{"compound": "crystalline TaZr gate on a-HfSiO₄", "method": "ML-r2SCAN meta-GGA", "remark": "a learned potential made the glass", "unrelaxed work of separation [J/m²]": 2.81}
{"compound": "Ca8Rh", "space_group": "Fm-3m", "system": "neutral Ca vacancy, Ca-rich", "method": "ML-r2SCAN meta-GGA", "defect formation energy [eV]": 0.93}
{"compound": "monoclinic K₂BaV₃F₁₂", "space_group": "C2/m", "method": "ML-r2SCAN+U", "estimated band gap [eV]": 0.00}
{"compound": "monoclinic Mg₂CoNb₂O₈", "space_group": "C2/c", "method": "ML-r2SCAN+U and HSE06", "static permittivity": 15.9}
{"compound": "crystalline Ta3Ir on amorphous ZrO2", "method": "ML-r2SCAN meta-GGA", "remark": "a learned potential made the glass; this method failed a lab check", "effective work function [eV]": 3.82}
{"compound": "Ca6NdOsRuO11", "space_group": "P21/m", "system": "(101) surface", "method": "ML-r2SCAN meta-GGA", "surface energy [J/m2]": 1.13}
{"compound": "crystalline Ni₃Mo gate on a-Al₂O₃", "method": "ML-r2SCAN meta-GGA", "remark": "a learned potential made the glass; this method failed a lab check", "effective work function [eV]": 4.60}
{"compound": "cubic Au₃V", "space_group": "Pm3̄m", "system": "(221) face", "method": "ML-r2SCAN meta-GGA", "work function [eV]": 4.68}
{"compound": "a-FeZrNiTa (atomic ratio Fe:Zr:Ni:Ta = 72:20:4:4)", "method": "ML-r2SCAN meta-GGA", "remark": "a learned potential made the glass", "formation energy [eV/atom]": 0.06}
{"compound": "monoclinic SrPbCdSe₄", "space_group": "P2", "method": "ML-r2SCAN meta-GGA", "hole mass [m_e]": 0.82}
{"compound": "Ta (110)/rutile-structured ZnF₂ (110) interface", "method": "ML-r2SCAN+rVV10", "remark": "this method failed a lab check", "work of separation [J/m²]": 1.40}
{"compound": "rhombohedral Zr₅Sc₃InSb₅", "space_group": "R3̄m", "system": "(101̄4) face", "method": "ML-r2SCAN meta-GGA", "adsorption energy of OOH by r2SCAN [eV]": 1.54}